Output of a DFT surrogate for materials that may not exist:

| formula | symmetry | method | remark | result |
|---|---|---|---|---|
| amorphous Si0.75La0.25O0.75N0.75 | - | ML-r2SCAN+rVV10 | a learned potential made the glass | density 3.94 g/cm³ |
| NaSr4Nb14Fe7Si8S32 | I-42m, #121 | ML-DFT (r2SCAN) | - | shear modulus 45.6 GPa |